ML-r2SCAN+rVV10 gives a-Zn0.42Sn0.24In0.25Hf0.09O1.46 (remark: a learned potential made the glass) a Young's modulus of 112 GPa. ML-r2SCAN+rVV10 predicts that double-layer As4Te3Se3 (remark: this method failed a lab check) has a work of separation of 0.332 J/m². ML-r2SCAN gives the (31-1) facet of monoclinic Fe3Mn2O8 (C2/m, no. 12) an ionization energy of 5.93 eV. ML-r2SCAN+rVV10 predicts that a-Te0.64Sn0.29As0.07 (remark: a learned potential made the glass) has a density of 5.90 g/cm³. ML-r2SCAN predicts that tetragonal Fe4Al2Mg3GeAs8 (I-42m, no. 121) has a formation energy of -0.27 eV per atom. ML-r2SCAN gives trigonal Sn2Ga9KO16 (P-31c, no. 163) a mean lattice thermal conductivity with one isotope of each element at 300 K by the Boltzmann equation in r2SCAN of 2.57 W/(m K). ML-HSE06 predicts that N(O) in tetragonal indium orthovanadate (InVO4) (I4_1/amd, no. 141) (remark: further charges may be stable) has a transition level above valence band (+1/0) of 1.41 eV. ML-r2SCAN gives In3Sc on amorphous Al2O3 (remark: a learned potential made the glass) a unrelaxed work of separation of 1.12 J/m². an ML model of a learned potential gives a-Si0.41Mg0.38Sc0.21O1.51 a density of 2.88 g/cm³. ML-r2SCAN gives triclinic Bi11Sb3O24 (P1, no. 1) an electron effective mass of 1.16 electron masses. ML-r2SCAN+rVV10 predicts that TiO2 (100) (P4_2/mnm) on a RbNdSe2 (0001) (R-3m) substrate (remark: this method failed a lab check) has a work of separation of 0.37 J/m². ML-r2SCAN gives monoclinic Zn2CdNa2O4 (C2/m, no. 12) (300 K) an isotopically pure lattice thermal conductivity of 4.4 W/(m K). ML-r2SCAN+rVV10 predicts that tetragonal ZrRa3Se5 (P4/mmm, no. 123) has a static dielectric constant of 25.9. ML-r2SCAN predicts that amorphous Co68Fe24Si8 (remark: a learned potential made the glass; the modulus is about 15% above a fully relaxed glass's) has a Young's modulus of 162 GPa. ML-HSE06 gives Ge2Si2AsP3 (C2) an estimated band gap of 1.28 eV. ML-r2SCAN+rVV10 gives a-Sn0.48In0.19Ga0.19Zn0.14O1.67 (remark: a learned potential made the glass) a density of 6.36 g/cm³. ML-r2SCAN gives marcasite-type chromium diantimonide a phonon-limited resistivity at 300 K of 55 μΩ cm. ML-r2SCAN with HSE06 band edges predicts that the LaRu2/In2AsP (110) interface (remark: this method failed a lab check) has an electron barrier of -0.18 eV. ML-HSE06 gives rhombohedral PtPd3Hf2K4S10 (R3m, no. 160) an estimated band gap of 1.12 eV. ML-r2SCAN+rVV10 predicts that monoclinic Ga32Tl7RbCl40 (C2/m, no. 12) has a formation energy of -0.98 eV per atom. an ML model of the study of adsorption in HSE06+D4 (starting from r2SCAN's structures) predicts that the (31-2) surface of Cu2VO3 (C2/m) has an adsorption energy of O by HSE06+D4 of 1.22 eV. ML-r2SCAN+rVV10 with HSE06 band edges gives the InF3 (0001) (R-3c)/Ga2O3 (10-11) (R-3c) heterojunction a valence offset (film less substrate) of -2.01 eV. ML-r2SCAN+rVV10 predicts that I41md NbP(001) on Pnma BaSi2O5(100) (remark: this method failed a lab check) has a work of separation of 0.62 J/m². ML-r2SCAN on a learned potential's paths predicts that interstitial gallium diffusion in hexagonal GaTa4O3 (P6_3/mmc, no. 194) (path: the easiest) has a migration barrier of 0.49 eV.